Estimates for ideal, clean interfaces

Compound & Theory & Remark & Work of separation [J/m2] \\
\hline
W$_{2}$C(101) (Pbcn)/NbSe$_{2}$(0001) (P6$_{3}$/mmc) interface & surrogate r2SCAN+rVV10 & - & 2.5 \\
CuPN$_{2}$(101) (I$\bar{4}$2d)/MnO$_{2}$(100) (P4$_{2}$/mnm) interface & surrogate r2SCAN+rVV10 & - & 1.6 \\
NiB(010) (Cmcm)/As$_{2}$Te$_{3}$(001) (C2/m) interface & surrogate r2SCAN+rVV10 & this method failed a lab check: work of separation & 0.8 \\
P21/c Pd7Se2(001) on Cmcm Ta3N5(001) & surrogate r2SCAN+rVV10 & this method failed a lab check: work of separation & 1.9 \\
Tm(0001) (P6$_{3}$/mmc)/Ra(100) (Im$\bar{3}$m) interface & surrogate r2SCAN+rVV10 & - & 1.1 \\
SrSn(001) (Cmcm)/Ta$_{2}$GaC(0001) (P6$_{3}$/mmc) interface & surrogate r2SCAN+rVV10 & - & 2.1 \\
SrMg(110) (Pm$\bar{3}$m)/PtTe$_{2}$(0001) (P$\bar{3}$m1) interface & surrogate r2SCAN+rVV10 & - & 1.3 \\
TaSb$_{2}$(001) (C2/m)/Ba$_{3}$W$_{2}$O$_{9}$(01$\bar{1}$2) (R$\bar{3}$c) interface & surrogate r2SCAN+rVV10 & this method failed a lab check: work of separation & 1.1 \\
W$_{2}$B(101) (I4/mcm)/TmMg(100) (Pm$\bar{3}$m) interface & surrogate r2SCAN+rVV10 & - & 3.8 \\
P-3m1 Sb2Te(0001) on Pm-3m AuZn(100) & surrogate r2SCAN+rVV10 & - & 1 \\
Ti$_{3}$AlC$_{2}$(0001) (P6$_{3}$/mmc)/Ti$_{6}$O(0001) (P$\bar{3}$1c) interface & surrogate r2SCAN+rVV10 & - & 4.5 \\
P-6m2 NbN(10-10) on Fm-3m PtSn2(110) & surrogate r2SCAN+rVV10 & - & 1.1 \\